# Values estimated by a neural network for possibly hypothetical materials

With an ML model of the study of adsorption in HSE06+D4 (starting from r²SCAN's structures), we obtain for MnTa(110) (space group Pm-3m, No. 221) a ΔE_ads of H (HSE06-D4) of -1.29 eV.
Calculations on NaTi2W6AuS12(111) (space group Fddd, No. 70) with ML-r²SCAN yield a r²SCAN adsorption energy of H of -0.32 eV.
Calculations on Nd7YAl4Pt8(211) (space group F-43m, No. 216) with ML-RPBE yield a RPBE ΔE_ads(*N) of -1.58 eV.
Calculations on the (102) surface of Sc2HfRh3 (space group P4/mmm) with ML-r²SCAN yield a r²SCAN adsorption energy of O of -2.56 eV.
Calculations on FeCoGa6(010) (space group Cmmm, No. 65) with ML-r²SCAN yield a H2O adsorption energy (r2SCAN) of -0.50 eV.
With ML-RPBE, we obtain for Ti2V8InFeRe4(010) (space group P1, No. 1) a RPBE ΔE_ads(*H) of -0.90 eV.
With an ML model of the study of adsorption in HSE06+D4 (starting from r²SCAN's structures), we obtain for TiFe15P64(011) (space group C2, No. 5) a CO adsorption energy (HSE06+D4) of -1.75 eV.
With ML-RPBE, we obtain for DyMgInHg2Se2(100) (space group P1, No. 1) a RPBE ΔE_ads(*H) of 0.45 eV.